- Ca4SiGe3O12 [No. 8]: ML-HSE06 (remark: without LO-TO splitting) highest optical phonon frequency at Γ 950 cm⁻¹
- P2Te3O11 [P21/c]: ML-r2SCAN (remark: without LO-TO splitting) highest optical phonon frequency at Γ 1163 cm⁻¹
- Rb2NaMoF6 [No. 225]: ML-r²SCAN+U (remark: without LO-TO splitting) highest optical phonon frequency at Γ 536 cm⁻¹
- Li3AlGa3Bi2P15 [No. 72]: ML-r2SCAN (remark: without LO-TO splitting) highest optical phonon frequency at Γ 485 cm⁻¹
- CaRbSeF [No. 129]: ML-r2SCAN (remark: without LO-TO splitting) highest optical phonon frequency at Γ 318 cm⁻¹
- Ca2Cu4Ag2Sb3P [P-6]: ML-r²SCAN+rVV10 (remark: without LO-TO splitting) highest optical phonon frequency at Γ 270 cm⁻¹
- Mg2Ga5AgTe8S2 [I-4]: ML-r2SCAN (remark: without LO-TO splitting) highest optical phonon frequency at Γ 337 cm⁻¹
- DyInO3 [Pnma]: ML-r²SCAN+U (remark: without LO-TO splitting) highest optical phonon frequency at Γ 639 cm⁻¹
- RbCoMn2O6 [No. 162]: ML-r²SCAN+U (remark: without LO-TO splitting) highest optical phonon frequency at Γ 650 cm⁻¹
- Ca6Al4Se9S3 [C2/c]: ML-r2SCAN (remark: without LO-TO splitting) highest optical phonon frequency at Γ 472 cm⁻¹
- Ag2GaSbS4 [I-4]: ML-r2SCAN (remark: without LO-TO splitting) highest optical phonon frequency at Γ 337 cm⁻¹
- Ga4SiC4 [No. 186]: ML-r2SCAN (remark: without LO-TO splitting) highest optical phonon frequency at Γ 854 cm⁻¹
- CaTi4N6 [Cmcm]: ML-r2SCAN (remark: without LO-TO splitting) highest optical phonon frequency at Γ 820 cm⁻¹
- Sr3ZnTcO6 [R-3c]: ML-r2SCAN (remark: without LO-TO splitting) highest optical phonon frequency at Γ 664 cm⁻¹
- K2ZrGe2O6 [No. 12]: ML-r2SCAN (remark: without LO-TO splitting) highest optical phonon frequency at Γ 819 cm⁻¹
- CrPS3 [No. 62]: ML-r²SCAN+rVV10 (remark: without LO-TO splitting) highest optical phonon frequency at Γ 496 cm⁻¹